A fitted model's guesses for known or invented materials (not simulated directly):

Compound; Space group; Theory; Remark; Result
Au3PdIn3Zn5Mg16; Pmma, No. 51; ML-HSE06; -; predicted band gap 0.00 eV
AlHg2CuS4 (105) surface; I-42m, No. 121; an ML model of the study of adsorption in HSE06 (starting from r²SCAN+rVV10's structures); -; adsorption energy of O by HSE06 1.68 eV
TlLuCa2Na2Ba2F16; P21/c, No. 14; ML-r2SCAN; -; hole mass 23.0 m_e
β-Al0.5In0.25Ga1.25O3/β-Ga0.75Al1.25O3 heterojunction, coherently strained to (010)-oriented β-Al0.25Ga1.75O3; -; an ML model of a dielectric-dependent hybrid + SOC; this method failed a lab check; hole barrier from the first layer into the second 0.17 eV